Estimates, from a fitted model

# ML-estimated bandgap [eV]; ML-estimated characteristic Debye temperature [K]; ML-estimated shear modulus [gigapascals]
Nd(InO2)3 3.17 401 62
C2/m Na3Mn2TaO6 3.09 455 56
Cs0.25K1.75SnCl6 (cesium potassium tin chloride) 4.25 163 6.5
KClO2F2 6.67 206 6.5
CsCeTe2 (cesium cerium telluride) 2.16 143 12.5
tetragonal CoAgSe2 (cobalt silver selenide) (I-42d) 0.53 203 19.6
In2Te15Bi8 0.24 149 16.7
Zr2As6S2O11 3.27 280 21.2